Surrogate-model predictions for possibly hypothetical materials.

Calculations on a stack with Sr oxide between amorphous SiO<sub>2</sub> and amorphous HfO<sub>2</sub> at a coverage of 3.6×10¹⁴ cations/cm² with ML-DFT-r2SCAN (remark: a learned potential made the glass; this method failed a lab check; the HfO2 is largely crystalline) yield a V<sub>t</sub> shift of -1.15 V. Calculations on amorphous SiO<sub>2</sub>/HfO<sub>2</sub> with a mixed-oxide dipole layer (50% La, 50% Cs) with ML-DFT-r2SCAN (remark: a learned potential made the glass; this method failed a lab check; the HfO2 is largely crystalline) yield a V<sub>t</sub> shift of -1.34 V. With ML-DFT-r2SCAN, we obtain for amorphous SiO<sub>2</sub>/HfO<sub>2</sub> with a mixed-oxide dipole layer (75% Co, 25% Be) (remark: a learned potential made the glass; this method failed a lab check; the HfO2 is largely crystalline) a V<sub>t</sub> shift of -0.09 V. Calculations on amorphous SiO<sub>2</sub>/HfO<sub>2</sub> with a mixed-oxide dipole layer (50% Ca, 50% U) with ML-DFT-r2SCAN (remark: a learned potential made the glass; this method failed a lab check; the HfO2 is largely crystalline) yield a V<sub>t</sub> shift of -0.38 V. With ML-DFT-r2SCAN, we obtain for amorphous SiO<sub>2</sub>/HfO<sub>2</sub> with a mixed-oxide dipole layer (50% Gd, 50% Mo) (remark: a learned potential made the glass; this method failed a lab check; the HfO2 is largely crystalline) a V<sub>t</sub> shift of -0.28 V. With ML-DFT-r2SCAN, we obtain for amorphous SiO<sub>2</sub>/HfO<sub>2</sub> with a mixed-oxide dipole layer (75% Sr, 25% Ba) (remark: a learned potential made the glass; this method failed a lab check; the HfO2 is largely crystalline) a V<sub>t</sub> shift of -1.23 V. Calculations on a stack with B oxide between amorphous SiO<sub>2</sub> and amorphous HfO<sub>2</sub> at a coverage of 3.6×10¹⁴ cations/cm² with ML-DFT-r2SCAN (remark: a learned potential made the glass; this method failed a lab check; the HfO2 is largely crystalline) yield a V<sub>t</sub> shift of -0.14 V. With ML-DFT-r2SCAN, we obtain for amorphous SiO<sub>2</sub>/HfO<sub>2</sub> with a mixed-oxide dipole layer (50% Th, 50% V) (remark: a learned potential made the glass; this method failed a lab check; the HfO2 is largely crystalline) a V<sub>t</sub> shift of -0.27 V.